Estimates, from a fitted model

For each compound: ML-estimated refractive index; ML-estimated total thermal conductivity [W/(m K)]; ML-estimated fundamental gap [eV]
B$_5$ClO$_9$Zn$_2$, 1.72 5.9 6.6
LaCu0.28Ag0.12Te2, 3.57 0.81 0.76
CoCuS$_5$SbSr, 2.98 1.05 1.2
La3Fe2Sb3S14, 3.01 1.01 1.1
Cs$_3$S$_8$Ta$_2$Y, 2.29 0.68 2.3
Ga$_{1.94}$Sc$_{0.06}$O$_3$, 1.94 8.6 5.1
Al$_3$K$_5$S$_{12}$SeSi$_3$, 1.97 1.07 3.7
Sc3BO6, 1.96 7.9 5.7